# Output of a DFT surrogate for materials that may not exist

ML-r2SCAN run on LaBSnO6 (space group P-31c) (remark: without LO-TO splitting) finished: top optical phonon = 1017 cm-1
ML-r²SCAN+U+rVV10 run on Cs2UI2Cl4 (space group I4/mmm) (remark: without LO-TO splitting) finished: top optical phonon = 274 cm-1
ML-r2SCAN run on Bi2SeS2 (space group R3m) (remark: without LO-TO splitting) finished: top optical phonon = 247 cm-1
ML-r2SCAN run on Co7TaSi16 (space group Fm-3m) (remark: without LO-TO splitting) finished: top optical phonon = 414 cm-1
ML-r²SCAN+rVV10 run on KNaSiS3 (space group P4/nmm) (remark: without LO-TO splitting) finished: top optical phonon = 607 cm-1
ML-r2SCAN run on NaSrBr3 (space group P4/n) (remark: without LO-TO splitting) finished: top optical phonon = 187 cm-1
ML-r2SCAN run on CuAlSi2P4 (space group I-4) (remark: without LO-TO splitting) finished: top optical phonon = 507 cm-1
ML-r2SCAN run on Cs4KLiGa2F12 (space group R-3m) (remark: without LO-TO splitting) finished: top optical phonon = 555 cm-1
ML-r²SCAN+rVV10 run on Rb2Li3MgTaSnSe8 (space group P-1) (remark: without LO-TO splitting) finished: top optical phonon = 376 cm-1
ML-r²SCAN+rVV10 run on Ga3AsS3 (space group Pmn2_1) (remark: without LO-TO splitting) finished: top optical phonon = 394 cm-1
ML-r2SCAN run on dysprosium sesquiselenide (Dy2Se3) (space group Fddd) (remark: without LO-TO splitting) finished: top optical phonon = 206 cm-1
ML-r²SCANh run on Ga(N3)3 (space group P-1) (remark: without LO-TO splitting) finished: top optical phonon = 2408 cm-1
ML-r2SCAN run on C6Ni7Al16 (space group Fm-3m) (remark: without LO-TO splitting) finished: top optical phonon = 717 cm-1
ML-PBE0 run on BaSc2MoO7 (space group Pbcn) (remark: without LO-TO splitting) finished: top optical phonon = 875 cm-1
ML-r²SCAN+rVV10 run on LiHf3Mg9In3Te8As8 (space group P-1) (remark: without LO-TO splitting) finished: top optical phonon = 321 cm-1
ML-r²SCAN+rVV10 run on Sr4SbAsO (space group I4mm) (remark: without LO-TO splitting) finished: top optical phonon = 330 cm-1
ML-r2SCAN run on K2LiBe2F7 (space group P-42_1m) (remark: without LO-TO splitting) finished: top optical phonon = 944 cm-1
ML-r2SCAN run on Li2Al2ZnCuF12 (space group Cmc2_1) (remark: without LO-TO splitting) finished: top optical phonon = 704 cm-1
ML-HSEsol run on lanthanum orthovanadate (LaVO4) (space group C2/c) (remark: without LO-TO splitting) finished: top optical phonon = 898 cm-1
ML-r²SCAN+rVV10 run on Pb2LaCl2F5 (space group C2/m) (remark: without LO-TO splitting) finished: top optical phonon = 401 cm-1
ML-r2SCAN run on Ca3MgRh2O9 (space group Pmm2) (remark: without LO-TO splitting) finished: top optical phonon = 704 cm-1
ML-r²SCAN+rVV10 run on CaHgAl2Br8 (space group R-3) (remark: without LO-TO splitting) finished: top optical phonon = 423 cm-1
ML-HSE06 run on La3VO6 (space group Cmc2_1) (remark: without LO-TO splitting) finished: top optical phonon = 636 cm-1
ML-r2SCAN run on Sb2CrPoO8 (space group P-1) (remark: without LO-TO splitting) finished: top optical phonon = 741 cm-1
ML-PBEsol+U run on Ca18Mg2Sn5O30 (space group P2/m) (remark: without LO-TO splitting) finished: top optical phonon = 638 cm-1
ML-r2SCAN run on LiAgSc2Se4 (space group P2/m) (remark: without LO-TO splitting) finished: top optical phonon = 291 cm-1
ML-r2SCAN run on LuVBiO5 (space group Cm) (remark: without LO-TO splitting) finished: top optical phonon = 791 cm-1
ML-r2SCAN run on ScCuNp2O8 (space group P2/c) (remark: without LO-TO splitting) finished: top optical phonon = 746 cm-1
ML-r2SCAN run on CaYBe13Cd13 (space group Pnma) (remark: without LO-TO splitting) finished: top optical phonon = 600 cm-1
ML-r2SCAN run on SrCaTi2O6 (space group Pmc21) (remark: without LO-TO splitting) finished: top optical phonon = 826 cm-1
ML-r²SCAN+U run on olivine MgFeSiO4 (remark: without LO-TO splitting) finished: top optical phonon = 981 cm-1
ML-r2SCAN run on Ba6Nb2O11 (space group P1) (remark: without LO-TO splitting) finished: top optical phonon = 755 cm-1